Properties predicted by machine learning for real and hypothetical materials (not first-principles results):

With ML-r2SCAN+rVV10 with HSE06 band edges, we obtain for the point defect v(Rb) in orthorhombic RbNb4Br11 (space group Pmma) (under the most favorable growth conditions for the defect) (remark: further charges may be stable) a formation energy with Fermi level in mid gap of 0.2 eV.
With ML-DFT-HSE06, we obtain for a (01-1) slab of triclinic Ag2Cr2O7 (space group P-1) (from the bulk band edges) an ionization potential of 7.8 eV.
With ML-DFT-r2SCAN, we obtain for orthorhombic Mg3IrPd2 (space group Cmmm) a plasma frequency of 5.3 eV.
Calculations on cubic Pt6Cu2Ca (space group Fm-3m) with ML-DFT-r2SCAN yield a plasma frequency of 4.8 eV.
Calculations on amorphous Ga90Si10 oxide with ML-DFT-r2SCAN (remark: a learned potential made the glass) yield a static dielectric constant of 10.
With ML-DFT-r2SCAN, we obtain for amorphous Si84La13Al3 oxynitride with 19% N (remark: a learned potential made the glass) a static dielectric constant of 7.2.
Calculations on rhombohedral CsEu(SeO4)2 (space group R-3) with ML-DFT-HSE06 yield a predicted band gap of 3.4 eV.
Calculations on monoclinic Na2MnFe2As3O12 (space group C2/c) with ML-r2SCAN+U yield a mean electron effective mass of 8 electron masses.
With ML-DFT-r2SCAN, we obtain for monoclinic Si2Ag15Ge3S10 (space group Cm) a predicted band gap of 0.5 eV.
Calculations on orthorhombic Au2O(SO3)2 (space group Pba2) (at 300 kelvin) with ML-r2SCAN+rVV10 yield an isotopically pure lattice thermal conductivity of 2.1 W/(m K).
With ML-r2SCAN+rVV10 with HSE06 band edges, we obtain for the interface between Mg(0001) and baryte-structured BaSO4(100) an electron barrier of 2.2 eV.
Calculations on Pnma Pd3B(001) on Pn-3m SiC2N4(110) with ML-r2SCAN+rVV10 (remark: this method failed a lab check) yield a work of separation of 0.7 J/m².